ML-r2SCAN meta-GGA gives the Mg2Ga2Al3(100) surface [C2/m] a surface energy σ of 0.76 J/m2.